Estimates from a network trained on simulations (not simulated directly):

At the ML-DFT (r2SCAN) level, MgTiZn10 [Pmmm, no. 47] shows a plasma frequency of 4.1 eV. At the ML-DFT (r2SCAN) level, ZnGa5Al [P4/mmm, no. 123] shows a plasma frequency of 9.5 eV. According to ML-DFT (r2SCAN), Sc3RuPdMgGa3 [P-6, no. 174] has a plasma frequency of 3.4 eV. At the ML-DFT (r2SCAN) level, Y6MnP2 [C2/m, no. 12] shows a plasma frequency of 1.6 eV. According to ML-DFT (r2SCAN), Mg2Rh2As [P4/mbm, no. 127] has a plasma frequency of 4.4 eV. At the ML-DFT (r2SCAN) level, Y2Al8GaBi6Pd9 [P-6m2] shows a plasma frequency of 3.6 eV. According to ML-DFT (r2SCAN), Sc3MnInAg8Ge2 [P4/mbm, no. 127] has a plasma energy in r2SCAN of 3.5 eV. At the ML-DFT (r2SCAN) level, Y2Ir3PtGe4 [P-4m2, no. 115] shows a plasma frequency of 4.0 eV.